Compound, Space group, Case, Functional, Remark, Result
LaScO3(100) on ZrMo2O8(001), -, -, ML-r2SCAN+rVV10 with HSE06 band edges, -, valence-band offset (LaScO3 minus ZrMo2O8) 0.9 eV
PdYGe, "P-62m, #189", -, ML-r²SCAN, -, free-carrier plasma frequency 3.5 eV
PtW on amorphous ZrO2, -, -, ML-r²SCAN, a learned potential made the glass, unrelaxed work of separation 2.5 J/m^2
ZrLaN2, "R-3m, #166", (10-14) face, an ML model of the study of adsorption in HSE06 (starting from r2SCAN's structures), -, energy of hydrogen adsorption with the Heyd–Scuseria–Ernzerhof (HSE06) functional -0.3 eV